Within ML-RPBE, the (011̄2) facet of Ba₂Au₆Ga (P3̄m1, No. 164) is found to have a CH₃ adsorption energy (RPBE) of 1.02 eV.
The (0001) surface of Sc2ZnS (R-3m) was studied in ML-RPBE, where its OOH adsorption energy (RPBE) equals 1.73 eV.
Within an ML model of the study of adsorption in HSE06+D4 (starting from r²SCAN's structures), the (101) facet of CaHoHf₄Zr₂Po₂Pt₂ (I4/mmm, No. 139) is found to have an E_ads(H) from HSE06+D4 of -1.18 eV.
Within ML-RPBE, the (201̄) facet of Be₂PO₃N (P2₁/m, No. 11) is found to have a DFT (RPBE) adsorption energy for N* of 2.46 eV.
Within an ML model of the study of adsorption in HSE06+D4 (starting from r²SCAN's structures), the (102̄) facet of Sr₂AgSi (P2₁/m, No. 11) is found to have an E_ads of CO (HSE06+D4) of -1.43 eV.
The (310) facet of Ho₅GaSe₄ (I4/m, No. 87) was studied in ML-RPBE, where its DFT (RPBE) adsorption energy for N* equals -0.35 eV.
The (011) surface of Ba3Pt3Zn8 (Immm) was studied in ML-BEEF-vdW, on RPBE's structures, where its BEEF-vdW oxygen adsorption energy E_ads equals -0.97 eV.
Within ML-r2SCAN, the (021) facet of Sr₈NiZn₂ (C2/m, No. 12) is found to have an E_ads(N) from r2SCAN of -1.41 eV.
The (102) facet of ditungsten boride (Cmcm, No. 63) was studied in ML-r2SCAN, where its E_ads(S) from r2SCAN equals -3.03 eV.
The (510) facet of Ti₃Sn₇ (C2/m, No. 12) was studied in an ML model of the study of adsorption in HSE06+D4 (starting from r²SCAN's structures), where its E_ads(H) from HSE06+D4 equals -0.35 eV.
Within ML-RPBE, the (213̄1) facet of Ir₅SnSi (P6̄m2, No. 187) is found to have a DFT (RPBE) adsorption energy for O* of 0.26 eV.
Within an ML model of the study of adsorption in HSE06+D4 (starting from r²SCAN's structures), the (101̄4) facet of BaHf(BO₃)₂ (R3̄, No. 148) is found to have an E_ads of OH (HSE06+D4) of 1.72 eV.
The (112̄) facet of HfTa₂Ti₃Pd₂Se₃ (P2/m, No. 10) was studied in an ML model of the study of adsorption in HSE06 (starting from r²SCAN+rVV10's structures), where its HSE06 adsorption energy of S equals -2.82 eV.
The (111) facet of CeO₆ (Pm3̄m, No. 221) was studied in ML-RPBE, where its DFT (RPBE) adsorption energy for H* equals -1.04 eV.
Within ML-RPBE, the (001) facet of Rh₃In₂Zn (P2/m, No. 10) is found to have a DFT (RPBE) adsorption energy for H* of -0.26 eV.
Within ML-BEEF-vdW, on RPBE's structures, the (112) facet of Ta₃Si₄ (Immm, No. 71) is found to have a BEEF-vdW oxygen adsorption energy E_ads of -1.32 eV.